These calculated values have been blurred a little, so none is exact

approximate HSE run on baddeleyite-type hafnium(IV) oxide, magnesium–nitrogen complex (Mg_Hf–N_O) finished: binding energy (positive if they attract) (Fermi level at mid-gap) = -0.95 eV